# ML estimates for materials that may not exist

A (010) slab of Ag₃SbS₄ [Pmn2₁] was studied in ML-r2SCAN, where its ionization potential equals 5.73 eV.

The (110) surface of MnTi2O5 [Cmcm] was studied in ML-r2SCAN, where its ionization potential equals 5.22 eV.

A (100) slab of MoB₂O₆ [Pmn2₁] was studied in ML-r2SCAN, where its ionization potential equals 8.49 eV.

Within ML-r²SCAN+rVV10, the (11-20) surface of MgCdScAlSe5 [R3m] is found to have an ionization potential of 5.70 eV.